Estimated by a model fitted to DFT

HfO2 (space group Pca21), Ta on Hf's site next to interstitial Ni by ML-HSE06 => binding energy of the pair in charge state +1 0.39 eV